Surrogate-model predictions

With ML-estimated r2SCAN+rVV10, we obtain for Na2O (111) with a CuInO2 (01-12) overlayer a work of separation of 0.62 J m-2.
Calculations on CuAu(101) on NbSi2(0001) (C40 structure) with ML-estimated r2SCAN+rVV10 (remark: this method has passed no lab check, and failed one on pairs that react) yield a work of separation of 3.03 J m-2.
Calculations on SnO2 (101) with a TaVO5 (101) overlayer with ML-estimated r2SCAN+rVV10 yield a work of separation of 1.39 J m-2.
Calculations on AgBr (100) with an YB4 (100) overlayer with ML-estimated r2SCAN+rVV10 (remark: this method failed a lab check: work of separation) yield a work of separation of 1.67 J m-2.
Calculations on LiTl (100) with a Cu6Sn5 (100) overlayer with ML-estimated r2SCAN+rVV10 yield a work of separation of 1.51 J m-2.
With ML-estimated r2SCAN+rVV10, we obtain for I4/mcm Zr2Ni(110) on P6/mmm ScB2(0001) a work of separation of 7.41 J m-2.
With ML-estimated r2SCAN+rVV10, we obtain for Cmcm TlI(010) on Fm-3m CaF2(111) a work of separation of 0.26 J m-2.
Calculations on F-43m NbFeSb(110) on I-43m Li3NbO4(110) with ML-estimated r2SCAN+rVV10 yield a work of separation of 0.86 J m-2.
Calculations on SiSe2 (010) with an Y3Ge5 (001) overlayer with ML-estimated r2SCAN+rVV10 (remark: this method failed a lab check: work of separation) yield a work of separation of 0.56 J m-2.
With ML-estimated r2SCAN+rVV10, we obtain for PdS (110) with a MgAg (110) overlayer (remark: this method failed a lab check: work of separation) a work of separation of 1.94 J m-2.
With ML-estimated r2SCAN+rVV10, we obtain for Pb(001) on B-ended TaB2(0001) (aluminium diboride structure) (remark: this method has passed no lab check, and failed one on pairs that react) a work of separation of 1.29 J m-2.
With ML-estimated r2SCAN+rVV10, we obtain for CuZn(110) on BeAl2O4(100) (olivine structure) (remark: this method failed a lab check: a work of adhesion's change between two substrates) a work of separation of 1.31 J m-2.